Machine-learning estimates, not calculations

* cubic ruthenium diselenide (100) deposited on tetragonal barium peroxide (001): ML-predicted r2SCAN+rVV10 work per unit area to separate the interface into two free surfaces 0.47 J/m²
* cubic LaPd3(111) deposited on tetragonal Zr2Ni(110): ML-predicted r2SCAN+rVV10 work per unit area to separate the interface into two free surfaces 3.02 J/m²
* cubic lanthanum antimonide (100) deposited on tetragonal AlInAs2(100) [zincblende (110)]: ML-predicted r2SCAN+rVV10 (remark: this method failed a lab check: work of separation) work per unit area to separate the interface into two free surfaces 0.7 J/m²
* orthorhombic Hf3AlN(010) deposited on monoclinic SrGa4O7(100): ML-predicted r2SCAN+rVV10 (remark: this method failed a lab check: work of separation) work per unit area to separate the interface into two free surfaces 3.78 J/m²
* cubic rhodium(111) deposited on cubic trivanadium silicide (100): ML-predicted r2SCAN+rVV10 work per unit area to separate the interface into two free surfaces 5.72 J/m²
* hexagonal magnesium diboride (10-11) deposited on tetragonal Mo3B2(110): ML-predicted r2SCAN+rVV10 work per unit area to separate the interface into two free surfaces 5.01 J/m²
* cubic iron(100) deposited on cubic SnF3(100): ML-predicted r2SCAN+rVV10 (remark: this method failed a lab check: work of separation) work per unit area to separate the interface into two free surfaces 1.04 J/m²
* cubic zinc sulfide (100) deposited on tetragonal barium tungstate (112): ML-predicted r2SCAN+rVV10 work per unit area to separate the interface into two free surfaces 0.69 J/m²
* cubic indium arsenide (100) deposited on cubic aluminum antimonide (100): ML-predicted r2SCAN+rVV10 work per unit area to separate the interface into two free surfaces 1.97 J/m²
* cubic LaCd(110) deposited on hexagonal copper scandium oxide (10-10): ML-predicted r2SCAN+rVV10 (remark: this method failed a lab check: work of separation) work per unit area to separate the interface into two free surfaces 1.48 J/m²
* rhombohedral copper aluminum oxide (11-20) deposited on tetragonal La2Pd2O5(110): ML-predicted r2SCAN+rVV10 work per unit area to separate the interface into two free surfaces 1.61 J/m²
* hexagonal niobium gallium carbide (0001) deposited on tetragonal calcium hydride iodide (001): ML-predicted r2SCAN+rVV10 (remark: this method failed a lab check: work of separation) work per unit area to separate the interface into two free surfaces 0.41 J/m²
* tetragonal tin(100) deposited on cubic Li2AgSb(110): ML-predicted r2SCAN+rVV10 (remark: this method failed a lab check: work of separation) work per unit area to separate the interface into two free surfaces 0.82 J/m²
* tetragonal tin(110) deposited on trigonal thulium oxysulfide (01-11): ML-predicted r2SCAN+rVV10 (remark: this method failed a lab check: work of separation) work per unit area to separate the interface into two free surfaces 0.8 J/m²
* orthorhombic copper germanium telluride (101) deposited on hexagonal potassium bismuthide (10-10): ML-predicted r2SCAN+rVV10 (remark: this method failed a lab check: work of separation) work per unit area to separate the interface into two free surfaces 0.64 J/m²
* trigonal silver subfluoride (10-10) deposited on cubic dititanium carbide (110): ML-predicted r2SCAN+rVV10 work per unit area to separate the interface into two free surfaces 3.93 J/m²
* P4/nmm TaMoN(001) on I41/amd ScVO4(110): ML-predicted r2SCAN+rVV10 (remark: this method failed a lab check: work of separation) work per unit area to separate the interface into two free surfaces 1.55 J/m²
* tetragonal lanthanum copper oxyselenide (102) deposited on cubic niobium iron antimonide (110): ML-predicted r2SCAN+rVV10 work per unit area to separate the interface into two free surfaces 1.42 J/m²
* cubic thorium mononitride (111) deposited on hexagonal LiPd(0001): ML-predicted r2SCAN+rVV10 work per unit area to separate the interface into two free surfaces 3.84 J/m²
* cubic iridium(100) deposited on tetragonal strontium orthotitanate (001): ML-predicted r2SCAN+rVV10 (remark: this method failed a lab check: work of separation) work per unit area to separate the interface into two free surfaces 1.32 J/m²
* P4/mmm NbIr(110) on Fm-3m HgF2(100): ML-predicted r2SCAN+rVV10 (remark: this method failed a lab check: work of separation) work per unit area to separate the interface into two free surfaces 4.01 J/m²
* hexagonal PtSn(10-10) deposited on orthorhombic zirconium monogermanide (110): ML-predicted r2SCAN+rVV10 work per unit area to separate the interface into two free surfaces 2.08 J/m²
* cubic LiGa(111) deposited on hexagonal cadmium(0001): ML-predicted r2SCAN+rVV10 work per unit area to separate the interface into two free surfaces 0.93 J/m²
* cubic magnesium oxide (100) deposited on tetragonal iron(II) fluoride (001): ML-predicted r2SCAN+rVV10 work per unit area to separate the interface into two free surfaces 1.25 J/m²